magnesium chromium selenide MgCr2Se4 (P2/m), 300 K by ML-r2SCAN => volumetric heat capacity at constant volume 1.86 MJ/(m³ K)
indium tin iodide In3Sn2I3 (I4_1) by ML-r2SCAN+rVV10 shifted to the HSE06 gap => energy at which direct absorption first reaches 1 per micrometre 1.01 eV